Estimates, from a fitted model

# ML-estimated fundamental band gap [electronvolts]; ML-estimated bulk modulus B [GPa]; ML-estimated linear thermal expansion coefficient [×10⁻⁶ K⁻¹]; ML-estimated shear modulus [GPa]
Ag8 Ca1 Cs2 Ge1 S8 = 1.87, 41.5, 21.0, 14.8
CaCuAs4O12 = 3.20, 63, 7.8, 34.7
CaNd0.6Y0.4ClO2 = 5.32, 82, 13.2, 41.3
Mg<sub>0.4</sub>Cd<sub>0.6</sub>As<sub>2</sub> = 1.26, 45.0, 6.5, 20.8
ordered Mg<sub>0.75</sub>Zn<sub>0.25</sub>Te (space group F-43m, #216) = 2.97, 41.3, 5.5, 14.4
Cs<sub>2</sub>Ga<sub>5.95</sub>Al<sub>0.05</sub>Ge<sub>3</sub>Te<sub>14</sub> = 1.19, 21.0, 16.2, 12.1
Ag2 Hg1 S4 Sn1 = 1.38, 49.3, 4.6, 14.6
K3Rh2P3S12 = 1.79, 20.3, 24.1, 10.8
Tl<sub>0.43</sub>In<sub>0.8</sub>Sn<sub>0.57</sub>Se<sub>2</sub> = 1.25, 32.5, 14.4, 16.8
Cu<sub>0.665</sub>Ga<sub>0.635</sub>Ge<sub>0.3564</sub>Sn<sub>0.0036</sub>S<sub>2</sub> = 2.31, 63, 9.3, 30.5
La0.92Sm0.08ScTeO6 = 4.29, 133, 6.5, 57
In<sub>0.3</sub>ZnGa<sub>1.7</sub>Se<sub>4</sub> = 2.35, 45.9, 9.5, 25.6
AgLaSi0.85Ge0.15S4 (space group P21/c) = 3.17, 54, 11.6, 24.8
Al12O20Si (space group I23) = 7.74, 193, 6.6, 96
Ag2 Cd1 Se4 Si1 = 2.01, 52, 6.4, 15.0
Cr1 Rb1 S3 Se3 Sn2 = 1.38, 22.8, 16.0, 13.7
Cu4 Rb3 Te13 Tm2 = 0.42, 28.6, 21.0, 13.6
Fe2 O7 Tc2 = 0.83, 167, 8.0, 67
Sb<sub>0.5</sub>Ga<sub>1.5</sub>Te<sub>0.3</sub> = 0.61, 48.1, 11.8, 24.6
Zn<sub>2</sub>MoSe<sub>0.3</sub>Te<sub>0.7</sub>O<sub>7</sub> = 4.03, 45.6, 12.5, 23.0
Na<sub>2</sub>Sn<sub>1.9</sub>Sr<sub>0.1</sub>Hg<sub>3</sub>S<sub>8</sub> = 2.46, 27.4, 15.9, 12.3
CaLa1.5Gd0.5Ti3O10 = 3.47, 158, 10.7, 83
In<sub>0.1</sub>Ga<sub>0.6</sub>As<sub>0.9</sub>P<sub>0.4</sub> = 1.09, 59, 7.9, 34.7
CdSe0.08Te0.92 = 1.44, 42.0, 5.0, 14.3